Estimates, from a fitted model

For each compound: ML-estimated formation enthalpy [eV/atom]; ML-estimated highest Γ-point phonon frequency [cm⁻¹]; ML-estimated Debye characteristic temperature [K]
AlNi3I9 -0.43 326 127
SrAl12O19 -3.48 891 856
OSe -0.55 676 189
BrSr2 -1.33 140 178
Mg2VSb -0.25 301 324
B2Ba -0.17 826 372
Eu2Ir -0.42 138 146
Cs0.23Rb0.77SnI3 -0.98 114 115